Output of a DFT surrogate for materials that may not exist.

compound	symmetry	method	remark	result
Au3Sb2Sn	#139	ML-r2SCAN meta-GGA	-	elastic stiffness constant C33 181 GPa
Ba8Ag4Pd3PtO24	P21/c	ML-r2SCAN meta-GGA	-	estimated Eg (with SOC) 0.19 eV
NaO5SmU	#2	ML-r2SCAN meta-GGA	4f moments left out	energy of the lowest non-ferromagnetic order relative to the ferromagnetic state -1 meV per magnetic atom
C12H12BiBr3N2	#2	ML-r2SCAN+rVV10	-	B 13 GPa